Estimates, from a fitted model

ML-estimated Debye temperature [K]
Ba6Be2Cr4Cu3O17 | 380
Sr5Y2NiSeS8 | 301
Zr6Sb2Os | 299
P2O2 | 298
YbRu4P12 | 539
Cr0.1Ru0.9 | 513
Ba2Zn2Mg(SeO)2 | 265
P-3m1 YbBi2S2 | 162
Rb3Si4Au | 201
NiAg | 291
Ba2La | 117
HoTi0.05V0.95O4 | 423
P6/mmm LaIr3Ge2 | 340
YOs3C2 | 370
MgGa3V | 356
SiAu2 | 189
TaNbAs | 341
Ir0.882Ru0.018Sb0.84Se | 302
TmAl3Si3 | 426
VCrIn4 | 234
FeP0.92As0.08 | 626
F-43m HoCo4Ag | 298
I4/m Sr2CuTe0.21W0.79O6 | 370
LaB2Au2 | 266